ruthenium(0001)/cubic cadmium selenide (110) stack by ML-r²SCAN+rVV10 (remark: this method failed a lab check) => interface separation energy 1.80 J m⁻²
junction between Hg$_{0.6875}$Zn$_{0.3125}$Se and In$_{0.5}$Al$_{0.5}$P$_{0.4375}$Sb$_{0.5625}$, strained to InP (001) by ML-HSE06 with spin–orbit coupling (remark: this method failed a lab check) => hole barrier from Zn$_{0.3125}$Hg$_{0.6875}$Se into In$_{0.5}$Al$_{0.5}$P$_{0.4375}$Sb$_{0.5625}$ -0.54 eV
hexagonal Zr$_{2}$Ir$_{3}$Ga (P6$_{3}$/mmc) by ML-r2SCAN => heat of formation -0.87 eV/atom
CaMg(SiO3)2 (R-3), (11-26) surface, from the bulk band edges by ML-HSE06 => IP 8.56 eV
Nb$_{0.6}$Y$_{0.4}$O$_{2.1}$ gate dielectric on molybdenum ditelluride monolayer by ML-r²SCAN with hybrid band edges (remark: a learned potential made the glass; this method failed a lab check) => conduction band offset (CBO, Nb$_{0.6}$Y$_{0.4}$O$_{2.1}$ minus MoTe$_{2}$) 0.66 eV
TiSnS3 (R-3), neutral S vacancy, S-rich by ML-HSE06+D3 => E$_{f}$ 2.34 eV
LaIr$_{5}$ on top of zinc oxide (0001) by ML-r²SCAN with HSE06 band edges (remark: this method failed a lab check) => Φ$_{Bn}$ -0.41 eV
orthorhombic Sc$_{3}$Ta$_{2}$Ga$_{3}$Hg$_{2}$O$_{18}$ (Aem2) by ML-r²SCAN0 => static k value 19.3
monoclinic Y$_{7}$Mg$_{7}$Mn$_{2}$Zn$_{2}$Ga$_{4}$ (Pm) by ML-r2SCAN => heat of formation -0.34 eV/atom
Si$_{0.78}$Mg$_{0.22}$O$_{x}$N$_{y}$ glass (N/(N+O) = 0.18) by ML-HSE06 (remark: a learned potential made the glass) => estimated bandgap with tail states 4.70 eV
Se$_{45}$Te$_{25}$Zn$_{30}$ glass by ML-r2SCAN (remark: a learned potential made the glass) => dielectric constant κ (static) 16.8
alumina with a crystalline tantalum carbide metal gate, interfacial oxygen 2 nm⁻² by ML-r2SCAN (remark: a learned potential made the glass) => work per unit area to separate the interface without relaxation 3.17 J m⁻²
NCo2B (Immm) by ML-r2SCAN => estimated E$_{gap}$ 0.00 eV
orthorhombic SbO(PO$_{4}$) (P2$_{1}$2$_{1}$2$_{1}$) by ML-r²SCAN, without spin-orbit coupling, averaged at 300 K, over all directions => direction-averaged hole mass 7.0 m_0
silica with a Pb$_{3}$Au metal gate by ML-r2SCAN (remark: a learned potential made the glass) => work per unit area to separate the interface without relaxation 0.06 J m⁻²
Mn7Hg2Te4Cl8O12 (P-1) by ML-r²SCAN+U => m$_{h}$* 15.6 m_0
bilayer MnBi2Te4 by ML-r²SCAN+rVV10 (remark: this method failed a lab check) => separation work 0.301 J m⁻²
amorphous Al85Si15 oxynitride with 20% N by ML-r2SCAN (remark: a learned potential made the glass) => dielectric constant κ (static) 8.5
orthorhombic SrMnGeO$_{5}$ (Pbam) by ML-r²SCAN+U => G 80 GPa
orthorhombic AlO(NO$_{3}$) (Pbca), neutral oxygen vacancy defect (VO), O-rich by ML-r2SCAN => E$_{f}$ 1.39 eV
AlTe (2L) by ML-r²SCAN+rVV10 (remark: this method failed a lab check) => separation work 0.215 J m⁻²
Hf3BRh2Ga3 (P-62m) by ML-r2SCAN => bulk elastic modulus 172 GPa
Cs5US6 (C2/m) by ML-r²SCAN+rVV10 => estimated E$_{gap}$ 1.06 eV
tetragonal Ta$_{2}$V$_{3}$Si (P4/mmm) by ML-r2SCAN => heat of formation -0.23 eV/atom
cubic Hf$_{3}$GeO$_{8}$ (P-43m), aluminum substitutional on hafnium (AlHf), in the growth that favours it most by ML-r²SCAN with HSE06 band edges (remark: further charges may be stable) => formation energy for E$_{F}$ in the middle of the band gap 1.03 eV
Ga2MoWO6 (P1) by ML-r²SCAN+U => heat of formation -1.95 eV/atom
TiRu(111)/niobium diantimonide (001) stack, lattice match 2 by ML-r²SCAN+rVV10 (remark: this method failed a lab check) => interface separation energy 4.02 J m⁻²
Cr3Co2P5 (C2/m) by ML-PBEsol => electrical resistivity at 300 K 70 μΩ·cm
Ir alloyed with Zn (T = 550 K) by ML-r2SCAN => Gibbs energy of GB segregation -0.32 eV
tetragonal BPO$_{4}$ (I-4), magnesium substitutional on boron (MgB) by ML-r²SCAN with HSE06 band edges (remark: further charges may be stable) => acceptor level (-1/0) above E$_{v}$ 2.44 eV
tetragonal Y$_{6}$Co$_{3}$AgMo$_{12}$C (I4/mmm) by ML-r2SCAN => estimated E$_{gap}$ 0.00 eV
monoclinic Ba$_{3}$P$_{2}$Se$_{8}$ (P2$_{1}$/c) by ML-r²SCAN+rVV10 => bulk elastic modulus 30.6 GPa